These calculated values have been blurred a little, so none is exact

approximate HSE06 predicts that the Si–vacancy complex (SiAl–VN) in wurtzite aluminum nitride (#186) (remark: Si_Al–v_N(+4) may not be converged) has an E_bind for (Si_Al–V_N)^4+ from Si_Al^+ + V_N^3+ (positive = bound) of -1.82 eV. approximate HSE06 gives interstitial H next to interstitial H in diamond cubic Si (Fd-3m) an E_bind for neutral pair from neutral constituents (positive = bound) of 2.19 eV. approximate HSE06 gives La on Hf's site next to Sc on Hf's site in monoclinic HfO2 (P21/c) an E_bind for (La_Hf–Sc_Hf)^2- from La_Hf^- + Sc_Hf^- (positive = bound) of -0.28 eV. approximate HSE06 gives the S–Na complex (S_O–Na_i) in quartz (silica) (#154) (remark: S_O–Na_i(+3) may not be converged; the host may rearrange around S_O–Na_i(+3); S_O(+2) may not be converged; the host may rearrange around S_O(+2)) an E_bind for (S_O–Na_i)^3+ from S_O^2+ + Na_i^+ (positive = bound) of -1.61 eV. approximate HSE06 gives the O–Si complex (ON–SiN) in β-silicon nitride an E_bind for (O_N–Si_N)^2+ from O_N^+ + Si_N^+ (positive = bound) of -0.37 eV. approximate HSE06 gives the Cl–O complex (Cl_C–O_i) in 4H-silicon carbide an E_bind for neutral pair from neutral constituents (positive = bound) of 3.39 eV. approximate HSE06 predicts that S on O's site next to interstitial H in β-Ga2O3 (C2/m) (remark: S_O–H_i(+5) may not be converged; the host may rearrange around S_O–H_i(+5); S_O(+4) may not be converged; the host may rearrange around S_O(+4)) has an E_bind for Fermi level at the host's own trapped hole's level (positive = bound) of -1.18 eV. approximate HSE06 predicts that the Al–Ti complex (AlHf–TiHf) in HZO (#7) (an ordered alloy) (remark: Al_Hf–Ti_Hf can rearrange into a lower defect) has an E_bind for (Al_Hf–Ti_Hf)^3- from Al_Hf^- + Ti_Hf^2- (positive = bound) of 0.03 eV.